According to ML-DFT-r2SCAN, the crystalline W3Ni/amorphous Al2O3 interface (remark: a learned potential made the glass; this method failed a lab check) has an effective workfunction Φ_eff of 4.4 eV.